TaN(10-10) (P-62m)/CaIn2P2(0001) interface; ML-r2SCAN+rVV10 with HSE06 band edges (remark: this method failed a lab check); electron barrier height 1.00 eV
Be(0001)/La2O2Te(101) interface; ML-r2SCAN+rVV10 with HSE06 band edges (remark: this method failed a lab check); electron barrier height 2.83 eV
NiAs(10-10)/rhombohedral Al2O3(0001) interface, lattice match 2; ML-r2SCAN+rVV10 with HSE06 band edges (remark: this method failed a lab check); electron barrier height 5.36 eV
LaB6(111)/HfSiO4(100) interface; ML-r2SCAN+rVV10 with HSE06 band edges (remark: this method failed a lab check); electron barrier height 2.20 eV